According to ML-r²SCAN, NbTi3C4 (space group Pm-3m) has a phonon-limited resistivity at 300 K of 15.8 μΩ cm. According to ML-r2SCAN+rVV10 with HSE06 band edges, ZnO(10−10) with an Al3Sc(111) overlayer has an electron barrier of -0.32 eV. At the ML-HSE level, Tl2SnSe3 (space group P-1) shows an electronic permittivity of 8.1. According to ML-r2SCAN+rVV10, a (11-20)-oriented ordered In0.5Ga0.5Te0.5Se0.5 surface (space group R3m) has an ionization energy of 5.30 eV. According to ML-HSE, amorphous Si85Sr8Hf7 oxynitride with 6% N (remark: a learned potential made the glass) has a predicted gap with tail states of 5.00 eV. According to ML-r2SCANh, CaSn(SO4)3 (space group R3c) has a static dielectric constant of 5.84. According to ML-r²SCAN, the (01-12) face of diyttrium trisulfide (Y2S3) (space group R-3c) has an ionization energy of 5.77 eV. According to ML-r2SCAN+rVV10 with HSE06 band edges, ML GaTe on a ZrN(100) electrode (remark: this method failed a lab check) has an electron barrier of 0.30 eV.